Machine-learning estimates, not calculations

Task: estimate the ML-predicted HSE06 result for the Cd_Al substitutional defect immediately neighbouring Y on the Al sublattice in α-Al2O3 (remark: shallow levels aren't counted).
Answer: thermodynamic charge transition level (+2/+1) from the valence band 0.11 eV

Q: What does ML-HSE06 give for Al on the Ga site paired with an extra, interstitial F atom in β-Ga2O3 [C2/m] (remark: shallow levels aren't counted)?
A: The ε(+1/0) − E_V is 0.58 eV.

Task: estimate the ML-HSE06 result for a nearest-neighbor pair of a Li atom occupying a Zn site and Fe on the Zn site in wurtzite ZnO (remark: shallow levels aren't counted).
Answer: transition level above valence band (+1/0) 0.44 eV

Q: What does ML-estimated HSE06 give for the Si_Hf-N_i complex in polar orthorhombic HfO2 (remark: shallow levels aren't counted)?
A: The (+4/+3) level measured from the valence band maximum is 0.74 eV.

Task: estimate the ML-HSE06 result for the nearest-neighbour configuration of F at a site normally held by As and one Fe atom in an interstitial position in zinc-blende GaAs [F-43m] (remark: shallow levels aren't counted).
Answer: (+1/0) level measured from the valence band maximum 0.65 eV

Task: estimate the ML-estimated HSE06 result for sulfur on the silicon site beside phosphorus at a silicon site in 3C-SiC [F-43m] (remark: shallow levels aren't counted).
Answer: transition level above valence band (+2/+1) 1.37 eV

Task: estimate the estimated HSE06 result for sulfur replacing a germanium atom beside arsenic replacing a germanium atom in SiGe, ordered as zinc blende (the real alloy is random) (remark: shallow levels aren't counted).
Answer: +3/+2 ionization level above the VBM 0.21 eV

Task: estimate the estimated HSE06 result for a complex of a Nb atom occupying a Si site and Zn on the Zr site in zircon-type ZrSiO4 (remark: shallow levels aren't counted).
Answer: transition level above valence band (+1/0) 0.65 eV

Task: estimate the estimated HSE06 result for interstitial Be next to interstitial N in Si-I (remark: shallow levels aren't counted).
Answer: (+1/-1) level measured from the valence band maximum 1.03 eV

Task: estimate the ML-HSE06 result for a nearest-neighbor pair of a Ga atom occupying a Si site and C at a Si site in β-Si3N4 (remark: shallow levels aren't counted).
Answer: (-1/-3) level measured from the valence band maximum 4.68 eV

Task: estimate the estimated HSE06 result for Al in place of one In atom next to Ca replacing an In atom in bixbyite In2O3 (remark: shallow levels aren't counted).
Answer: +1/0 thermodynamic level (from VBM) 0.5 eV

Task: estimate the ML-HSE06 result for N replacing an O atom beside Ga replacing a Si atom in sinoite (Si2N2O) (remark: shallow levels aren't counted).
Answer: ε(0/-1) above the valence band maximum 1.67 eV

Q: What does surrogate HSE06 give for the nearest-neighbour configuration of substitutional P on the C site and the N interstitial in diamond (remark: shallow levels aren't counted)?
A: The 0/-1 thermodynamic level (from VBM) is 5.1 eV.

Q: What does surrogate HSE06 give for a Co atom occupying a Ge site paired with substitutional N on the Ge sublattice in germanium (remark: shallow levels aren't counted)?
A: The E(-1/-2) − E_VBM is 0.7 eV.

Task: estimate the ML-predicted HSE06 result for the nearest-neighbour pair of the Ti monovacancy and substitutional C on the O site in rutile (TiO2) (remark: shallow levels aren't counted).
Answer: (+2/0) level measured from the valence band maximum 2.44 eV

Task: estimate the ML-HSE06 result for substitutional B on the Y sublattice paired with a Ca atom occupying an Y site in cubic Y2O3 (remark: shallow levels aren't counted).
Answer: +1/0 ionization level above the VBM 1 eV

Task: estimate the ML-estimated HSE06 result for a nearest-neighbor pair of a Na_i interstitial and a K_i interstitial in In0.5Ga0.5As, with In and Ga in alternate (001) planes (the real alloy is mostly random) (remark: shallow levels aren't counted).
Answer: transition level for +2/0 relative to the VBM 0.61 eV

Task: estimate the ML-HSE06 result for the 1NN complex of Cl on the S sublattice with a vacant W site in 2H-WS2 [P63/mmc] (remark: shallow levels aren't counted).
Answer: -1/-2 charge-state transition energy above the VBM 0.95 eV

Q: What does ML-HSE06 give for a H_i interstitial beside Ta replacing a La atom in rhombohedral LaAlO3 [R-3c] (remark: shallow levels aren't counted)?
A: The transition level above valence band (-1/-2) is 5.06 eV.

Q: What does ML-estimated HSE06 give for Al on the Ga site next to interstitial Cr in wurtzite GaN (remark: shallow levels aren't counted)?
A: The +1/0 level relative to the VBM is 2.77 eV.

Task: estimate the estimated HSE06 result for the B_Sc-Na_i complex in cubic Sc2O3 (remark: shallow levels aren't counted).
Answer: -2/-3 ionization level above the VBM 5.68 eV

Q: What does ML-estimated HSE06 give for Fe replacing an Al atom next to S on the N site in wurtzite AlN (remark: shallow levels aren't counted)?
A: The transition level above valence band (+1/0) is 2.45 eV.

Q: What does estimated HSE06 give for a complex of one Ga atom in place of a host P atom and the V_In defect at nearest-neighbour separation in zinc-blende InP (remark: shallow levels aren't counted)?
A: The location of ε(+2/+1) above the valence band edge is 0.28 eV.

Task: estimate the estimated HSE06 result for the 1NN complex of I substituting for N with a single Li interstitial in bulk hexagonal BN (remark: shallow levels aren't counted).
Answer: (+3/+1) level measured from the valence band maximum 1.99 eV